Machine-learning estimates, not calculations

anatase TiO2, migration of the As_O–v_O pair, charge state +1
functional: ML-estimated HSE06
migration barrier: 2.32 eV

rutile GeO2, interstitial N (N_i) diffusion, charge state -3
functional: ML-r²SCAN
migration barrier: 1.58 eV

GaAs, interstitial Co (Co_i) diffusion, charge state +3
functional: surrogate r²SCAN
migration barrier: 1.14 eV

diamond cubic Si in Fd-3m, vacancy of Si next to interstitial N
functional: ML-HSE06
remark: shallow levels aren't counted
(−/0) defect level above the top of the valence band: 0.78 eV

zinc-blende Si0.5Ge0.5, Ta_Ge–Ga_Si pair, long-range-ordered alloy
functional: estimated HSE06
binding energy (Ga_Si′ + Ta_Ge^• ⇌ (Ga_Si-Ta_Ge)^×, positive means attraction): 0.54 eV

alpha-Al2O3 in R-3c, Sn on Al's site next to Zr on Al's site
functional: ML-predicted HSE06
binding energy (Fermi level at the conduction band minimum, positive means attraction): 1.04 eV

beta-Ga2O3 in C2/m, Ca on Ga's site next to a vacancy of O
functional: ML-HSE06
remark: shallow levels aren't counted
(−/+) defect level above the top of the valence band: 3.27 eV

monoclinic HfO2 in P21/c, B on Hf's site next to Mn on Hf's site
functional: ML-estimated HSE06
binding energy (B_Hf^• + Mn_Hf^•• ⇌ (B_Hf-Mn_Hf)^•••, positive means attraction): 0.48 eV